Properties predicted by machine learning for known or invented materials (not first-principles results)

[ML-r2SCAN+rVV10 with HSE06 band edges] La2Hf2O7 (110) [Fd-3m] covered by LaSF (001) [P4/nmm]: VBO (LaSF − La2Hf2O7) = 0.86 eV
[ML-r2SCAN+rVV10 with HSE06 band edges] C (111) [Fd-3m] covered by La2O2S (0001) [P-3m1]: VBO (La2O2S − C) = -0.72 eV
[ML-r2SCAN+rVV10 with HSE06 band edges] Fm-3m LiCl(100) on Fm-3m Cs2TeCl6(111): VBO (LiCl − Cs2TeCl6) = -1.05 eV
[ML-r2SCAN+rVV10 with HSE06 band edges] P42/mnm TiO2(110) on I4/mmm Bi2O2Se(103): VBO (TiO2 − Bi2O2Se) = -2.09 eV
[ML-r2SCAN+rVV10 with HSE06 band edges] KNdS2 (10-14) [R-3m] covered by CdSnAs2 (110) [I-42d] (remark: 4f levels left out): VBO (CdSnAs2 − KNdS2) = 1.46 eV
[ML-r2SCAN+rVV10 with HSE06 band edges] Fm-3m SrSe(100) on Fdd2 PdF4(110): VBO (SrSe − PdF4) = 1.66 eV
[ML-r2SCAN+rVV10 with HSE06 band edges] ZrO2 (210) [Pca2_1] covered by SrMg2N2 (0001) [P-3m1]: VBO (SrMg2N2 − ZrO2) = 2.49 eV
[ML-r2SCAN+rVV10 with HSE06 band edges] Sc2O3 (100) [Ia-3] covered by InBO3 (10-11) [R-3c]: VBO (InBO3 − Sc2O3) = -0.42 eV
[ML-r2SCAN+rVV10 with HSE06 band edges] Fm-3m NiO(100) on P-43m Cu3NbS4(110): VBO (NiO − Cu3NbS4) = -0.61 eV
[ML-r2SCAN+rVV10 with HSE06 band edges] InP (110) [F-43m] covered by CuPN2 (101) [I-42d]: VBO (CuPN2 − InP) = -0.45 eV
[ML-r2SCAN+rVV10 with HSE06 band edges] CdSe (0001)B [P6_3mc] covered by LaN (100) [Fm-3m], coincidence cell 2: VBO (LaN − CdSe) = 0.81 eV
[ML-r2SCAN+rVV10 with HSE06 band edges] Sb2Se3 (100) [Pnma] covered by BaSiF6 (10-10) [R-3m]: VBO (BaSiF6 − Sb2Se3) = -4.97 eV
[ML-r2SCAN+rVV10 with HSE06 band edges] ZrSe3 (001) [P2_1/m] covered by NaF (100) [Fm-3m]: VBO (NaF − ZrSe3) = -2.73 eV
[ML-r2SCAN+rVV10 with HSE06 band edges] Sb2TeSe2 (0001) [R3m] covered by DyNiSb (110) [F-43m] (remark: 4f levels left out): VBO (DyNiSb − Sb2TeSe2) = 0.54 eV
[ML-r2SCAN+rVV10 with HSE06 band edges] R3m MoS2(0001) on Pbam PbZrO3(001): VBO (MoS2 − PbZrO3) = 0.14 eV
[ML-r2SCAN+rVV10 with HSE06 band edges] Ag2O3 (010) [Fdd2] covered by PdSe2 (001) [Pbca]: VBO (PdSe2 − Ag2O3) = 1.10 eV